Surrogate-model predictions for materials that may not exist (not calculations).

[ML-r2SCAN+rVV10 with HSE06 band edges] monolayer InSe on AuAl2(111) (remark: this method failed a lab check): Schottky barrier height for electrons = 0.19 eV
[ML-r2SCAN+rVV10 with HSE06 band edges] CoSi2(110)/1L-WS2 junction (remark: this method failed a lab check): Schottky barrier height for electrons = 0.79 eV